crystal, method, remark, Schottky barrier height for electrons [eV]
Pm-3m YZn(100) on P21/c Ba2TiO4(10-1), ML-r2SCAN+rVV10 with HSE06 band edges, this method failed a lab check, 1.21